Surrogate-model predictions for possibly hypothetical materials (not first-principles results):

With ML-r²SCAN+rVV10, we obtain for amorphous Si80Ca11P9 oxide (remark: a learned potential made the glass) a density of 2.35 g/cm³.